{"compound": "Zn6Fe3Cu11Pt3Au3", "space_group": "R-3m", "method": "ML-r²SCAN", "ε″ (interband, 1 eV)": 43.7}